Estimates for ideal, clean interfaces

- LaSe (100) [Fm-3m]/SrAgP (10-12) [P6_3/mmc] interface: surrogate r2SCAN+rVV10 (remark: this method failed a lab check: work of separation) ideal work of separation 1.11 J/m²
- TiN (001) in contact with molybdenum disilicide-structured MoSi2 (110): surrogate r2SCAN+rVV10 (remark: this method has passed no lab check, and failed one on pairs that react) ideal work of separation 1.95 J/m²
- CuAu (110) [P4/mmm]/Ru (10-10) [P6_3/mmc] interface: surrogate r2SCAN+rVV10 ideal work of separation 3.85 J/m²
- HoTl (111) [Pm-3m]/MgAg (110) [Pm-3m] interface: surrogate r2SCAN+rVV10 ideal work of separation 1.73 J/m²
- Pmn21 WTe2(001) on Fm-3m Al(100): surrogate r2SCAN+rVV10 ideal work of separation 0.43 J/m²
- Fm-3m NdSb(100) on P3121 BeF2(10-11): surrogate r2SCAN+rVV10 (remark: this method failed a lab check: work of separation) ideal work of separation 0.67 J/m²
- Ni3N (0001) [P6_322]/NiSb (0001) [P6_3/mmc] interface: surrogate r2SCAN+rVV10 ideal work of separation 3.61 J/m²
- Mg2GeO4 (110) [Fd-3m]/SrZrO3 (001) [Pnma] interface: surrogate r2SCAN+rVV10 ideal work of separation 3.1 J/m²
- Ni3Se2 (10-11) [R32]/ZnCr2O4 (100) [Fd-3m] interface: surrogate r2SCAN+rVV10 (remark: this method failed a lab check: work of separation) ideal work of separation 1.3 J/m²
- La4Ti3O12 (01-12) [R-3]/BaGeO3 (001) [P2_12_12_1] interface: surrogate r2SCAN+rVV10 ideal work of separation 1.12 J/m²
- Gd2BiO2 (001) [I4/mmm]/AlSb (100) [F-43m] interface: surrogate r2SCAN+rVV10 (remark: this method failed a lab check: work of separation) ideal work of separation 2.12 J/m²
- I4/mcm Cr5B3(001) on R-3m Sr3V2O8(01-12): surrogate r2SCAN+rVV10 (remark: this method failed a lab check: work of separation) ideal work of separation 1.59 J/m²